compound & functional & remark & W$_{sep}$ [J/m²] \\
\hline
LiF(100) [Fm-3m]/As$_2$Te$_3$(201) [C2/m] interface & ML-r2SCAN+rVV10 & this method failed a lab check & 0.21 \\